Machine-learning estimates, not calculations

α-Nd₂S₃(101) deposited on tetragonal AlInAs₂(112) [zincblende (110)] by ML-estimated r2SCAN+rVV10 -> W_sep 0.6 J m⁻²
tetragonal VNi₃(001) deposited on rhombohedral AlF₃(011̄2) by ML-estimated r2SCAN+rVV10 (remark: this method failed a lab check: work of separation) -> W_sep 0.8 J m⁻²
hexagonal Zr₃Al₃C₅(0001) deposited on hexagonal NbN(101̄1) by ML-estimated r2SCAN+rVV10 -> W_sep 2.9 J m⁻²
Fm-3m Rh(111) on P63/mmc Tc(0001) by ML-estimated r2SCAN+rVV10 -> W_sep 6.2 J m⁻²
cubic FeNi₃(111) deposited on rhombohedral Bi₂GeTe₄(0001) by ML-estimated r2SCAN+rVV10 (remark: this method failed a lab check: work of separation) -> W_sep 1.5 J m⁻²
pyrochlore Bi₂Ir₂O₇(100) deposited on C49 ZrSi₂(001) by ML-estimated r2SCAN+rVV10 -> W_sep 2.9 J m⁻²
Sr(001) on BaO-ended BaSnO3(001) (cubic perovskite structure) by ML-estimated r2SCAN+rVV10 (remark: this method failed a lab check: a work of adhesion's change between two substrates) -> W_sep 0.9 J m⁻²
SnSe(010) [Cmcm] deposited on defect chalcopyrite ZnIn₂Te₄(100) by ML-estimated r2SCAN+rVV10 -> W_sep 0.3 J m⁻²
hexagonal Hf(101̄0) deposited on hexagonal Co(101̄0) by ML-estimated r2SCAN+rVV10 -> W_sep 4.5 J m⁻²
tetragonal MoSi₂(001) deposited on hexagonal Hf(101̄1) by ML-estimated r2SCAN+rVV10 -> W_sep 4.2 J m⁻²
MAX-phase Zr₂InN(101̄0) deposited on orthorhombic Y₄C₅(010) by ML-estimated r2SCAN+rVV10 -> W_sep 2.1 J m⁻²
La(001) on rutile-structured TiO₂(100) by ML-estimated r2SCAN+rVV10 (remark: this method failed a lab check: a work of adhesion's change between two substrates) -> W_sep 1.9 J m⁻²